All values below are estimates from a machine-learned model of what the named method would give, not calculations or measurements. Some random noise has been added.

When the SeSbV complex in diamond cubic silicon (Fd-3m) is treated with surrogate DFT-HSE06, the vacancy-dopant cluster binding energy (amount by which the neutral cluster lies below all its isolated neutral parts) is 4.3 eV.
Applied to a complex of one vacancy and two Te and one S on adjoining lattice sites in silicon, surrogate DFT-HSE06 gives the total binding energy (energy released on assembling the neutral cluster from isolated neutral defects) as about 8.30 eV.
Surrogate DFT-HSE06 puts the binding energy of the added interstitial for silicon (Si) containing one lithium atom in an interstitial position attached to a vacancy whose nearest neighbours include three C (remark: all defects neutral) at 2.7 eV.
Checked the surrogate DFT-HSE06 pair binding energy (energy released on pairing) for neutral pair from neutral constituents for Al on Si's site next to Te on Si's site in diamond cubic Si (Fd-3m) and got 2.4 eV.
The surrogate DFT-HSE06 functional places the interstitial trapping energy for an interstitial niobium atom bound to a vacant site bordered by four C in substitutional positions in diamond cubic Si (remark: all defects neutral) at 3.4 eV.
Based on surrogate DFT-HSE06, the Eb (positive means attraction) for neutral defects for the Cl–Pd complex (ClSi–PdSi) in diamond cubic Si (Fd-3m) is estimated at 1.85 eV.
Surrogate DFT-HSE06 | an interstitial carbon atom attached to a vacancy whose nearest neighbours include one Al in germanium (remark: all defects neutral) | interstitial trapping energy | 4.9 eV
Surrogate DFT-HSE06 pairing energy (positive if bound) for neutral pair from neutral constituents for Si at a substitutional site neighboring the Cl interstitial in diamond-cubic Ge: 0.27 eV.
If you need the cumulative binding energy for a cluster of one Bi and two C substituted next to a vacancy in silicon (Si) (remark: all defects neutral), surrogate DFT-HSE06 gives 2.9 eV.
Result for the (Pt_i + Ta_i) complex in zinc-blende SiGe (ordered alloy phase), surrogate DFT-HSE06 level, Eb (neutral pair from neutral constituents, isolated defects minus complex): 1.3 eV.
The short answer is that the surrogate DFT-HSE06 binding energy for neutral pair from neutral constituents (positive if bound) for the Y-F pair (YSi–FSi) in Si is 3.97 eV.
For the incremental binding energy (separate cluster and interstitial minus the combined complex, all neutral) for diamond-cubic Ge (Fd-3m) containing hydrogen at an interstitial site attached to a vacancy whose nearest neighbours include two Mg, the surrogate DFT-HSE06 value is about 1.93 eV.
We report the surrogate DFT-HSE06 interstitial trapping energy for the defect in Ge made by adding hafnium at an interstitial site to a single C2V defect (remark: all defects neutral) as 5.7 eV.
For a system consisting of a single manganese interstitial held at a monovacancy with three Te substituted in its first shell in diamond-cubic Ge (Fd-3m), the surrogate DFT-HSE06 attachment energy (one extra neutral interstitial joining a neutral cluster, positive if bound) is 1.8 eV.
The surrogate DFT-HSE06 result for the E_b (neutral pair from neutral constituents, positive means attraction) of a pair made of a substitutional Ni impurity at the Ge site and a substitutional vanadium impurity at the Si site in zinc blende SiGe (F-43m, cubic, ordered alloy phase) is 1.9 eV.
Turning to a complex of one vacancy and two Se and one Te on adjoining lattice sites in Si (silicon) (remark: all defects neutral), the surrogate DFT-HSE06 cumulative binding energy amounts to 8.06 eV.
